Crystal; Symmetry; System; Method; Unrelaxed formation energy [eV]
BaSiO3; Pnma; neutral O vacancy, O-rich; ML-r2SCAN; 6.4